Surrogate-model predictions (not simulated directly)

ML-r2SCAN meta-GGA run on W2Ni3Pd4 (C2/m) finished: E_f = -0.02 eV atom⁻¹
ML-r2SCAN+rVV10 run on glassy magnesium aluminum niobium oxide (Mg0.48Al0.47Nb0.05O1.31) (remark: a learned potential made the glass) finished: material density = 3.18 g/cc
ML-r2SCAN+rVV10 run on PdSe2(001) (Pbca) on Cu2ZnSnS4(100) (I-4) (remark: this method failed a lab check) finished: work of interfacial separation = 0.26 J/m2
ML-r2SCAN meta-GGA run on triclinic BaBiVO5 (P-1), neutral O vacancy (Vac_O), O-rich conditions finished: E_f = 3.95 eV
ML-r2SCAN meta-GGA run on orthorhombic Y3Mg4Pd4 (Immm) finished: electrical resistivity at 300 K = 31.5 μΩ-cm
ML-HSE06 hybrid DFT run on stannite-type Cu2ZnGeTe4 finished: predicted E_gap = 0.36 eV
ML-r2SCAN meta-GGA run on rhombohedral Sn15SiS32 (R-3m) finished: electronic part of the relative permittivity at the r²SCAN level = 6.81
ML-r2SCAN meta-GGA run on BaSi2O5 (Pbam), Ba and Si on each other's sites, charge: 0 finished: energy cost of swapping two nearby atoms = 7.47 eV
an ML model of a learned potential run on glassy Ge-S-Ga-Si (37 at.% S, 9 at.% Ga and 8 at.% Si, balance Ge) finished: mass density ρm = 3.70 g/cc
ML-r2SCAN meta-GGA run on rhombohedral Rb3CaY3Te7 (R3m) finished: bulk modulus B = 30.9 GPa
ML-r2SCAN+rVV10 run on GaN(10-10) (P63mc) on Bi2MgO6(100) (P42/mnm) (remark: this method failed a lab check) finished: work of interfacial separation = 2.12 J/m2
ML-r2SCAN meta-GGA run on rhombohedral HGaGeO4 (R3c) finished: shear modulus = 82 GPa
ML-r2SCAN+rVV10 run on orthorhombic RbGa (P212121) finished: predicted E_gap = 0.35 eV
ML-r2SCAN+rVV10 run on W(110)/ZnF2(110) interface (remark: this method failed a lab check) finished: work of separation (WoS) = 1.07 J/m2
ML-r2SCAN+rVV10 with HSE06 band edges run on tetragonal In4AlP5 (I-4), Se on the P site (Se_P) (remark: further charges may be stable) finished: transition level ε(+1/0) measured from the VBM = 1.88 eV
ML-HSE06 hybrid DFT run on glassy Ga-Se-Te-Si (28 at.% Se, 21 at.% Te and 14 at.% Si, balance Ga) (remark: a learned potential made the glass) finished: predicted energy gap excluding band tails = 2.09 eV